* amorphous In61W26Ni13 oxide: ML-r²SCAN+rVV10 (remark: a learned potential made the glass) energy of formation from the elements -1.95 eV/atom
* a-As–Sb–Te (34 at.% As, 35 at.% Sb and 31 at.% Te): ML-r²SCAN+rVV10 (remark: a learned potential made the glass) energy of formation from the elements 0.09 eV/atom